Estimated by a model fitted to DFT

{"formula": "alpha-aluminum oxide", "case": "Cd–Cl complex (Cd(Al)–Clᵢ)", "xc": "ML-HSE06", "binding energy (positive if they attract) (Cd_Al(-1) + Cl_i(+1) → Cd_Al–Cl_i(0)) [eV]": 0.87}
{"formula": "monoclinic zirconium dioxide", "sg": "P2₁/c, monoclinic", "case": "I–Sc complex (I(O)–Sc(Zr))", "xc": "surrogate HSE06", "binding energy (positive if they attract) (I_O(-1) + Sc_Zr(-1) → I_O–Sc_Zr(-2)) [eV]": 0.45}
{"formula": "zinc-blende SiGe", "sg": "F-43m", "case": "vacancy of Si next to interstitial Li, an ordered alloy", "xc": "surrogate HSE06", "binding energy (positive if they attract) (between neutral defects) [eV]": 1.53}
{"formula": "ordered Hf₀.₅Zr₀.₅O₂", "sg": "Pc, monoclinic", "case": "Y–vacancy complex (Y(Hf)–V(Hf)), ordered alloy phase", "xc": "ML-predicted HSE06", "binding energy (positive if they attract) (Fermi level at the conduction band's bottom) [eV]": -0.45}
{"formula": "c-silicon", "case": "O–Pd complex (O(Si)–Pd(Si))", "xc": "estimated HSE06", "binding energy (positive if they attract) (Fermi level at mid-gap) [eV]": 1.95}
{"formula": "wurtzite gallium(III) nitride", "sg": "P6₃mc, hexagonal", "case": "Mg–vacancy complex (Mg(Ga)–V(Ga))", "xc": "ML-estimated HSE06", "binding energy (positive if they attract) (Fermi level at the conduction band's bottom) [eV]": -1.33}
{"formula": "4H-silicon carbide", "case": "S–Mn complex (S(C)–Mnᵢ)", "xc": "ML-HSE06", "binding energy (positive if they attract) (S_C(0) + Mn_i(0) → S_C–Mn_i(0)) [eV]": 0.86}
{"formula": "c-boron nitride", "case": "Ni–Sb complex (Ni(B)–Sb(B))", "xc": "estimated HSE06", "binding energy (positive if they attract) (Ni_B(-2) + Sb_B(0) → Ni_B–Sb_B(-2)) [eV]": 1.44}
{"formula": "ZrSiO4", "sg": "I41/amd", "case": "Fe on Zr's site next to P on Zr's site", "xc": "surrogate HSE06", "binding energy (positive if they attract) (Fe_Zr(0) + P_Zr(+1) → Fe_Zr–P_Zr(+1)) [eV]": 0.21}
{"formula": "alpha-quartz germania", "case": "S–vacancy complex (S(O)–V(O))", "xc": "estimated HSE06", "binding energy (positive if they attract) (S_O(0) + v_O(0) → S_O–v_O(0)) [eV]": 0.4}
{"formula": "rutile (titania)", "case": "Na–O complex (Naᵢ–Oᵢ)", "xc": "ML-HSE06", "binding energy (positive if they attract) (Na_i(+1) + O_i(+1) → Na_i–O_i(+2)) [eV]": 0.07}
{"formula": "ferroelectric orthorhombic hafnia", "case": "Zr–F complex (Zr(Hf)–Fᵢ)", "xc": "surrogate HSE06", "binding energy (positive if they attract) (Zr_Hf(0) + F_i(-1) → Zr_Hf–F_i(-1)) [eV]": 0.07}